ML-r2SCAN with HSE06 band edges predicts that the K/AlGaN2(000-1) interface (remark: this method failed a lab check) has a Schottky barrier to the conduction band of 3.31 eV.
ML-r2SCAN meta-GGA gives rhombohedral Y2LaInS6 (yttrium lanthanum indium sulfide) (R3) an ε_inf of 6.25.
ML-r2SCAN meta-GGA gives tetragonal Ca4Cd3Sb (calcium cadmium antimonide) (I4/mmm) a bulk modulus B0 of 38.1 GPa.
ML-r2SCAN+rVV10 gives monoclinic CsCeLiSe3 (cesium cerium lithium selenide) (P21/m) a predicted band gap Eg of 1.02 eV.
ML-r2SCAN meta-GGA predicts that monoclinic Dy3Fe2Na2As4 (dysprosium iron sodium arsenide) (P2/c) (remark: 4f levels left out) has a predicted band gap Eg of 0.00 eV.
ML-r2SCAN+rVV10 with HSE06 band edges predicts that tetragonal CuGaS2(103) on an orthorhombic Ca3GeO(121) substrate has a ΔEv (CuGaS2 relative to Ca3GeO) of -1.34 eV.
ML-r2SCAN+rVV10 predicts that the Al(001)/TiSi-terminated Ti5Si3(0001) interface (remark: this method failed a lab check) has an interfacial work of separation of 2.62 J/m^2.
ML-HSE06 hybrid DFT gives a vacancy on the O sublattice (VO) in monoclinic CaGeO3 (C2/c) (remark: further charges may be stable) a charge-state transition level (+/0) referenced to the VBM of 2.01 eV.
ML-r2SCAN+U gives monoclinic GaCoCu2P2O10 (C2/c) (remark: without LO-TO splitting) a highest Γ-point phonon frequency of 1098 1/cm.
ML-r2SCAN on a learned potential's paths predicts that V_{Co} migration in tetragonal intermetallic Co2Zr (I4/mcm) (path: the easiest) has a migration barrier of 1.02 eV.
ML-r2SCAN meta-GGA gives an isolated Si impurity in cubic Fe (Pm-3n) a solution energy relative to the elemental solute of -0.96 eV.
ML-r2SCAN+rVV10 predicts that the NiAl(110)/IrO2(101) interface (remark: this method failed a lab check) has an interfacial work of separation of 3.06 J/m^2.
ML-r2SCAN meta-GGA gives orthorhombic intermetallic La2RhAg5 (Cmcm) a predicted band gap Eg of 0.00 eV.
ML-r2SCAN meta-GGA predicts that tetragonal intermetallic Y5Ni2In (I4/mcm) has a shear modulus G of 17.7 GPa.
ML-r2SCAN meta-GGA gives trigonal Rh2SiB(0001) (P-3m1) a work function φ of 4.83 eV.
ML-r2SCAN meta-GGA gives the (0001) surface of Y3C (R-3c) a surface energy γ of 0.97 J/m^2.
ML-r2SCAN+rVV10 predicts that the Rh(001)/corundum-structured Al2O3(01−12) interface (remark: this method failed a lab check) has an interfacial work of separation of 1.73 J/m^2.
ML-HSE06 hybrid DFT predicts that amorphous Sb17Te41Se42 (remark: a learned potential made the glass) has a predicted band gap excluding tail states of 1.29 eV.
ML-r2SCAN meta-GGA predicts that the (110) surface of Tb5ZnCu12Ru3S16 (I4/m) has a surface energy γ of 0.70 J/m^2.
ML-r2SCAN with HSE06 band edges predicts that the TaNi2/InAlAs2(001) interface (remark: this method failed a lab check) has a Schottky barrier to the conduction band of 0.63 eV.
ML-r2SCAN+rVV10 with HSE06 band edges predicts that P42/nmc ZrO2(101) on R-3m CdCN2(01-12) has a ΔEv (ZrO2 relative to CdCN2) of -1.72 eV.
ML-r2SCAN and r2SCAN+rVV10 gives monoclinic BaGeSe2 (C2/c) an εs of 16.3.
ML-r2SCAN meta-GGA predicts that the TiCu2Al/Si(110) interface has an interface energy of 0.87 J/m^2.
an ML model of the study of adsorption in HSE06 (starting from r2SCAN's structures) predicts that a (40-1) slab of monoclinic Ag3Cd2RuO6 (silver cadmium ruthenium oxide) (C2/m) has an energy of hydrogen adsorption with the Heyd–Scuseria–Ernzerhof (HSE06) functional of -1.10 eV.